Estimated by a model fitted to DFT

Crystal & Theory & Remark & Result \\
\hline
Im-3m V (100)/P6/mmm AlB$_{2}$ (10-12) interface & ML-r²SCAN+rVV10 & - & ideal work of separation (W$_{sep}$) 5.19 J m-2 \\
P-6m2 WN (10-10)/C2/c SrAl$_{4}$O$_{7}$ (100) interface & ML-r²SCAN+rVV10 & this method failed a lab check: work of separation & ideal work of separation (W$_{sep}$) 0.92 J m-2 \\
Pbcn Rh2S3(010) on F-43m CdSe(110) & ML-r²SCAN+rVV10 & - & ideal work of separation (W$_{sep}$) 0.89 J m-2 \\
P6$_{3}$/mmc Ti$_{2}$AlN (0001)/P6$_{3}$/mmc Co (0001) interface & ML-r²SCAN+rVV10 & - & ideal work of separation (W$_{sep}$) 5.28 J m-2 \\
Pm-3m FeNi$_{3}$ (111)/R-3m SrSn$_{2}$As$_{2}$ (0001) interface & ML-r²SCAN+rVV10 & - & ideal work of separation (W$_{sep}$) 1.73 J m-2 \\
R-3 NaBiO$_{3}$ (0001)/Pnna BiTaO$_{4}$ (010) interface & ML-r²SCAN+rVV10 & - & ideal work of separation (W$_{sep}$) 0.91 J m-2 \\
Fm-3m Au (100)/Fm-3m Ir (110) interface & ML-r²SCAN+rVV10 & - & ideal work of separation (W$_{sep}$) 3.51 J m-2 \\
Pm-3m Fe$_{4}$N (111)/R-3 La$_{4}$Ti$_{3}$O$_{12}$ (01-12) interface & ML-r²SCAN+rVV10 & this method failed a lab check: work of separation & ideal work of separation (W$_{sep}$) 1.61 J m-2 \\
P213 RhSi(110) on Fm-3m Mg2Si(110) & ML-r²SCAN+rVV10 & this method failed a lab check: work of separation & ideal work of separation (W$_{sep}$) 2.16 J m-2 \\
Fm-3m Rb2Te(111) on P-3m1 Ba5Nb4O15(0001) & ML-r²SCAN+rVV10 & - & ideal work of separation (W$_{sep}$) 0.79 J m-2 \\
I4/mmm In (001)/P2$_{1}$3 CoSi (100) interface & ML-r²SCAN+rVV10 & - & ideal work of separation (W$_{sep}$) 1.89 J m-2 \\
I4/mmm NbGa$_{3}$ (112)/Pnma NiSi (001) interface & ML-r²SCAN+rVV10 & - & ideal work of separation (W$_{sep}$) 2.82 J m-2 \\
Fm-3m CoSi$_{2}$ (111)/Fm-3m PbTe (100) interface & ML-r²SCAN+rVV10 & this method failed a lab check: work of separation & ideal work of separation (W$_{sep}$) 1.06 J m-2 \\
I4/m Ti4O5(001) on Fd-3m TiW(100) [bcc (100)] & ML-r²SCAN+rVV10 & - & ideal work of separation (W$_{sep}$) 3.24 J m-2 \\
Fd-3m Ge (100)/P2/c GdTaO$_{4}$ (010) interface & ML-r²SCAN+rVV10 & - & ideal work of separation (W$_{sep}$) 0.57 J m-2 \\
F-43m BeS (110)/Fm-3m KI (100) interface & ML-r²SCAN+rVV10 & - & ideal work of separation (W$_{sep}$) 0.29 J m-2 \\
Ag (111) on TiSi$_{2}$ (010) (C54 type) & ML-r²SCAN+rVV10 & this method has passed no lab check, and failed one on pairs that react & separation work 2.13 J m-2 \\
Fd-3m HfW$_{2}$ (111)/Pbcn Mo$_{2}$C (010) interface & ML-r²SCAN+rVV10 & - & ideal work of separation (W$_{sep}$) 5.54 J m-2 \\
Pm-3m NdCd (111)/P6$_{3}$/mmc MoTe$_{2}$ (0001) interface & ML-r²SCAN+rVV10 & this method failed a lab check: work of separation & ideal work of separation (W$_{sep}$) 1.09 J m-2 \\
P63/mmc Hf(10-11) on Cmcm Nb2B3(111) & ML-r²SCAN+rVV10 & - & ideal work of separation (W$_{sep}$) 4.23 J m-2 \\
P4/nmm BiOF (001)/Pnma GeS (100) interface & ML-r²SCAN+rVV10 & - & ideal work of separation (W$_{sep}$) 0.31 J m-2 \\
P4/mmm NbIr (101)/P6/mmm HfB$_{2}$ (10-11) interface & ML-r²SCAN+rVV10 & - & ideal work of separation (W$_{sep}$) 4.32 J m-2 \\
Ir (001) on M′-fergusonite-structured YTaO$_{4}$ (−111) & ML-r²SCAN+rVV10 & this method failed a lab check: a work of adhesion's change between two substrates & separation work 1.38 J m-2 \\
I4/mcm Ta2Ni(101) on P41212 SiO2(001) & ML-r²SCAN+rVV10 & this method failed a lab check: work of separation & ideal work of separation (W$_{sep}$) 2.92 J m-2 \\